Approximate values from a learned model for known or invented materials (not simulated directly)

compound  symmetry  functional  result
alpha-NaFeO2-type potassium bismuth sulfide  -  ML-r2SCAN + spin-orbit coupling  valence spin splitting coefficient α 0.0000 eV Å
orthorhombic Sn2Au3  Immm, orthorhombic  ML-DFT (r2SCAN)  least unscreened plasma energy over polarisations 6.61 eV
Al2GeSiTe6  P1  ML-r2SCAN+rVV10  density 4.70 g/cm³
tetragonal CsBBr4  P-42c, tetragonal  ML-r2SCAN+rVV10  hole mass (in the ab plane) 4.3 m_e
monoclinic (NO)(SO3Br)  P2_1/c, monoclinic  ML-r2SCAN + spin-orbit coupling  r2SCAN gap with the coupling 2.00 eV
SrCo2PdN  P4/mmm  ML-DFT (r2SCAN)  interband ε2 (1 eV) 19.9
triclinic LaY2ThMo4O16  P-1, triclinic  ML-r2SCAN+U  lead of parallel spins over the best other order -2 meV per magnetic atom
tetragonal EuMnOTe  P4/nmm, tetragonal  ML-DFT (r2SCAN)  log moment slope with log volume 0.06